Estimates, from a fitted model

# ML-estimated band gap energy [electron volts]; ML-estimated melting temperature T_m [kelvins]; ML-estimated thermal conductivity [W/(m K)]; ML-estimated average atomic volume [Å³]; ML-estimated formation enthalpy [eV atom⁻¹]
In1.92Fe0.08O3 3.15 1979 8.0 12.80 -1.88
Sr5Si2P6 1.61 1679 1.90 25.8 -1.08
Al2Bi3Se7I 1.23 1064 0.50 28.3 -0.60
Zr0.1Ti0.9S3 1.07 1295 3.14 18.55 -1.29
Sb5BrO7 2.87 936 1.38 18.31 -1.39
Na2Zn(GeTe3)2 1.09 749 0.69 31.1 -0.45
LiCaAs 1.79 1606 4.21 20.7 -1.16
C0.96N0.04 2.09 1842 108 8.88 0.04
Sn0.49Ge0.51Se 0.95 868 0.98 24.9 -0.38
CdS0.9O0.1 2.25 1538 5.3 24.0 -0.79
Rb0.96Cs0.04BiSe2 0.95 1103 0.63 32.1 -0.78
BaLiPS3 3.44 1130 1.15 23.3 -1.43
Eu0.02Hg7.48As4Cl6 1.76 589 0.58 25.8 -0.48
Cu0.105Ag0.315Bi2Se3 0.63 936 0.59 27.8 -0.31
Cu2ZnSn0.54Ge0.46S4 1.73 1273 2.89 19.40 -0.58
Eu0.22Pb0.78Se 0.58 1440 1.03 29.0 -0.89
La0.05Yb1.95Ir2S7 0.90 1695 4.08 18.89 -1.20
Sr0.98Ba0.02Ga2As2O7 4.26 1283 1.93 15.90 -2.11
Li6.3Na0.7NbN4 3.16 1298 3.32 10.31 -0.84
Na6Zn5SiGe6S22 3.13 955 1.45 22.8 -0.87
Na0.1Ag0.9Br 2.37 688 0.326 25.5 -0.60
O4Te3Y4 1.30 1947 8.6 20.2 -2.87
Li2S0.4Te0.6 3.32 1464 4.36 19.85 -1.32
Sr2Ni0.84Zn0.16TeO6 [C2/m] 3.88 1835 2.57 12.35 -2.27
Zn0.8Al2.1Na0.05K0.05Te4 2.23 1222 2.09 30.6 -0.63
YFeSe3 0.61 1365 1.55 22.1 -1.23
KBZnTe3 1.92 891 1.19 30.7 -0.47
Hg12Sn17(B4S29)2 2.18 906 0.75 23.2 -0.44
Co2.7Zn0.3O4 1.66 1754 9.1 9.27 -1.37
K2Ti0.95Sn0.05Br2Cl4 1.94 752 0.66 28.1 -1.91
Ba2Ag2HfS5 1.94 1554 0.65 24.0 -1.59
NaNd0.97Gd0.03Te2 [R-3m] 2.03 1521 1.40 32.9 -1.51